Output of a DFT surrogate:

1. orthorhombic C24Mg7GeO32 (Fmmm, No. 69): ML-r2SCAN predicted electronic band gap 2.76 eV